Surrogate-model predictions (not simulated directly).

[ML-HSE06 + spin-orbit coupling] junction between Ga0.3125In0.6875As and InP0.75As0.25 on AlAs(001) (remark: this method failed a lab check): conduction band lineup (InAs0.25P0.75 measured from In0.6875Ga0.3125As) = 0.3 eV
[ML-r2SCAN+rVV10] HfSrAlOxNy glass (Hf:Sr:Al = 75:19:6, O:N = 38:62) (remark: a learned potential made the glass): Young's modulus = 128 GPa
[ML-DFT (r2SCAN)] amorphous Ti62Ta24Ca14 oxide (remark: a learned potential made the glass): zero-frequency dielectric constant = 25
[ML-r2SCAN, averaged at 300 K, over all directions] In3WN5 (space group P-1): average hole effective mass = 1.7 m_e
[ML-hybrid DFT (HSE06)] tetragonal Cs2NaLaBr6 (space group #81): estimated energy gap = 5.5 eV
[ML-DFT (r2SCAN)] tetragonal SrMnFeAs2 (space group #119): intraband plasma frequency = 0.7 eV
[ML-DFT (r2SCAN)] olivine-type CaMnGeO4: estimated energy gap = 1.9 eV
[an ML model of a dielectric-dependent hybrid + spin-orbit coupling] Ca0.5Pb0.5Zr0.5Hf0.5O3/CaSnO3 on PrScO3(001) (remark: this method failed a lab check): conduction band lineup (CaSnO3 measured from Ca0.5Pb0.5Zr0.5Hf0.5O3) = -1.6 eV
[ML-r2SCAN+rVV10 with HSE06 band edges] NaBr (110) [Fm-3m]/CaGeN2 (110) [I-42d] heterojunction: valence band lineup (NaBr measured from CaGeN2) = -1.7 eV
[ML-r2SCAN and r2SCAN+rVV10] NaI (space group P-6m2): total (electronic + ionic) dielectric constant = 6.3
[ML-r2SCAN+rVV10] rhombohedral NaBiTe2 (space group #166) (remark: without LO-TO splitting): highest optical phonon frequency at Γ = 154 cm⁻¹
[ML-DFT (r2SCAN)] monoclinic Ca9CdO10 (space group #12): hole effective mass = 2.7 m_e
[ML-r2SCAN+rVV10] GeSe (space group P21/c): shear modulus G = 17 GPa
[ML-r2SCAN+U and HSE06] orthorhombic NaFeSnO4 (space group #26): total (electronic + ionic) dielectric constant = 15
[ML-hybrid DFT (HSE06)] rhombohedral LiNbO2 (space group #160), Se at the O position (SeO) (remark: further charges may be stable): (0/−) acceptor level above the valence band = 2.3 eV
[ML-DFT (r2SCAN)] Ni3B on top of 3C-SiC (100): areal energy density of the interface = 1.4 J m⁻²
[ML-r2SCAN+rVV10 with HSE06 band edges] rhombohedral Cu3SiSe3 (space group #148), Al at the Se position (AlSe) (remark: further charges may be stable): (0/−) acceptor level above the valence band = 0.9 eV
[ML-DFT (r2SCAN)] hexagonal Ni6Ge2Si (space group #189): shear modulus G = 64 GPa
[ML-DFT (r2SCAN)] Ca2BiScO6 (space group P21/c), at 300 K: lattice thermal conductivity κ_pure of isotopically pure material = 4 W m-1 K-1
[ML-DFT (r2SCAN)] tetragonal Zr3Si(120) (space group #86): work function = 3.5 eV
[ML-DFT (r2SCAN)] trigonal HfTi2Sn3Ac2O9N2 (space group #149), neutral missing N atom (VN), N-rich: defect formation energy = 5.7 eV
[ML-r2SCAN+rVV10] orthorhombic LaPbTe2 (space group #63): heat of formation = -1.2 eV atom⁻¹
[ML-r2SCAN+rVV10] P63/mmc Tb(0001) on Pbcn CaB2O4(001) (remark: this method failed a lab check): work of separation W_sep = 0.9 J m⁻²
[ML-r2SCAN+rVV10] Ti4CrZn3Ga8 (space group P4/mmm), (101) surface: work function = 4.3 eV